Task: estimate the ML-HSE06 + spin-orbit coupling result for the AlSb–Ga₀.₇₅Al₀.₂₅Sb heterointerface, strained to InP (001) (remark: this method failed a lab check).
Answer: electron barrier from the first layer into the second 0.09 eV

Task: estimate the ML-HSE06 + spin-orbit coupling result for the AlP₀.₉₃₇₅As₀.₀₆₂₅–In₀.₂₅Al₀.₇₅As₀.₇₅Sb₀.₂₅ heterointerface, strained to GaAs (001) (remark: this method failed a lab check).
Answer: electron barrier from the first layer into the second 0.42 eV

Q: What does ML-HSE06 + spin-orbit coupling give for the Ga₀.₈₁₂₅In₀.₁₈₇₅N–Ga₀.₄₃₇₅Al₀.₅₆₂₅N heterointerface, strained to ZnO (0001) (remark: this method failed a lab check)?
A: The electron barrier from the first layer into the second is 1.11 eV.

Task: estimate the ML-HSE06 + spin-orbit coupling result for the AlSb₀.₁₂₅As₀.₈₇₅–Al₀.₁₈₇₅Ga₀.₈₁₂₅As₀.₇₅P₀.₂₅ heterointerface, strained to InP (001) (remark: this method failed a lab check).
Answer: electron barrier from the first layer into the second -0.14 eV

Q: What does ML-HSE06 + spin-orbit coupling give for GaAs0.375Sb0.625/Al0.4375Ga0.5625As0.4375Sb0.5625 on GaAs(001) (remark: this method failed a lab check)?
A: The electron barrier from the first layer into the second is 0.08 eV.

Task: estimate the ML-HSE06 + spin-orbit coupling result for In0.0625Al0.625Ga0.3125N/Al0.375Ga0.625N on GaN(0001) (remark: this method failed a lab check).
Answer: electron barrier from the first layer into the second -0.10 eV

Task: estimate the ML-HSE06 + spin-orbit coupling result for Ge0.875Sn0.125/Si0.75Ge0.25 on GaAs(110) (remark: this method failed a lab check).
Answer: electron barrier from the first layer into the second -0.10 eV

Q: What does ML-HSE06 + spin-orbit coupling give for the Ga₀.₃₁₂₅Al₀.₆₈₇₅P–InP₀.₈₁₂₅As₀.₁₈₇₅ heterointerface, strained to GaAs (001) (remark: this method failed a lab check)?
A: The electron barrier from the first layer into the second is -0.11 eV.

Task: estimate the ML-HSE06 + spin-orbit coupling result for In0.8125Ga0.1875As/In0.125Al0.6875Ga0.1875Sb on In0.875Al0.125As(001) (remark: this method failed a lab check).
Answer: electron barrier from the first layer into the second 1.26 eV

Task: estimate the ML-HSE06 + spin-orbit coupling result for Si0.1875Ge0.8125/Si0.8125Ge0.1875 on Si(110) (remark: this method failed a lab check).
Answer: electron barrier from the first layer into the second -0.08 eV

Q: What does ML-HSE06 + spin-orbit coupling give for the Ga₀.₈₁₂₅In₀.₁₈₇₅Sb–AlSb₀.₅As₀.₅ heterointerface, strained to Al₀.₅Ga₀.₅As (001) (remark: this method failed a lab check)?
A: The electron barrier from the first layer into the second is -0.01 eV.

Q: What does ML-HSE06 + spin-orbit coupling give for the Ga₀.₁₂₅In₀.₈₇₅P–AlAs₀.₄₃₇₅P₀.₄₃₇₅Sb₀.₁₂₅ heterointerface, strained to Si₀.₅₃₁₂₅Ge₀.₄₆₈₇₅ (110) (remark: this method failed a lab check)?
A: The electron barrier from the first layer into the second is 0.02 eV.

Q: What does ML-HSE06 + spin-orbit coupling give for In0.25Al0.75N/Mg0.1875Zn0.8125O on Al0.1875Ga0.8125N(0001) (remark: this method failed a lab check)?
A: The electron barrier from the first layer into the second is -0.19 eV.

Q: What does ML-HSE06 + spin-orbit coupling give for the In₀.₂₅Al₀.₇₅As₀.₈₇₅Sb₀.₁₂₅–Al₀.₅In₀.₅P heterointerface, strained to GaAs₀.₃₃P₀.₆₇ (110) (remark: this method failed a lab check)?
A: The electron barrier from the first layer into the second is 0.15 eV.

Task: estimate the ML-HSE06 + spin-orbit coupling result for the Al₀.₇₅In₀.₂₅P–GaP₀.₈₇₅As₀.₁₂₅ heterointerface, strained to In₀.₈₁₂₅Al₀.₁₈₇₅P (001) (remark: this method failed a lab check).
Answer: electron barrier from the first layer into the second 0.01 eV

Task: estimate the ML-HSE06 + spin-orbit coupling result for the Ge–Ge₀.₅Si₀.₅ heterointerface, strained to GaAs (110) (remark: this method failed a lab check).
Answer: electron barrier from the first layer into the second -0.13 eV

Q: What does ML-HSE06 + spin-orbit coupling give for the Ga₀.₅Al₀.₅P–Al₀.₃₁₂₅Ga₀.₆₈₇₅As₀.₃₇₅Sb₀.₆₂₅ heterointerface, strained to InAs (110) (remark: this method failed a lab check)?
A: The electron barrier from the first layer into the second is 0.45 eV.

Q: What does ML-HSE06 + spin-orbit coupling give for GaAs0.4375Sb0.5625/In0.5625Al0.4375As on GaAs(001) (remark: this method failed a lab check)?
A: The electron barrier from the first layer into the second is -0.17 eV.

Q: What does ML-HSE06 + spin-orbit coupling give for the Zn₀.₁₈₇₅Cd₀.₁₂₅Mg₀.₆₈₇₅S₀.₇₅Se₀.₂₅–Cd₀.₆₂₅Zn₀.₃₇₅S heterointerface, strained to Al₀.₂₅Ga₀.₇₅P (001) (remark: this method failed a lab check)?
A: The electron barrier from the first layer into the second is -0.66 eV.

Task: estimate the ML-HSE06 + spin-orbit coupling result for the Al₀.₂₅In₀.₇₅As–GaSb₀.₆₂₅P₀.₃₇₅ heterointerface, strained to InP (001) (remark: this method failed a lab check).
Answer: electron barrier from the first layer into the second 0.53 eV

Task: estimate the ML-HSE06 + spin-orbit coupling result for the Zn₀.₈₁₂₅Mg₀.₁₈₇₅O–Mg₀.₃₇₅Cd₀.₁₂₅Zn₀.₅O heterointerface, strained to ZnO (0001) (remark: this method failed a lab check).
Answer: electron barrier from the first layer into the second -0.09 eV

Task: estimate the ML-HSE06 + spin-orbit coupling result for In0.3125Ga0.6875P/Ge on Al0.3125Ga0.6875As(001) (remark: this method failed a lab check).
Answer: electron barrier from the first layer into the second -0.26 eV

Q: What does ML-HSE06 + spin-orbit coupling give for GaAs0.0625P0.8125Sb0.125/Al0.875Ga0.125As0.0625P0.9375 on GaAs(001) (remark: this method failed a lab check)?
A: The electron barrier from the first layer into the second is -0.41 eV.

Q: What does ML-HSE06 + spin-orbit coupling give for the Ge₀.₁₂₅Si₀.₈₇₅–Ge₀.₅₉₃₇₅Si₀.₄₀₆₂₅ heterointerface, strained to Si₀.₈₁₂₅Ge₀.₁₈₇₅ (001) (remark: this method failed a lab check)?
A: The electron barrier from the first layer into the second is 0.23 eV.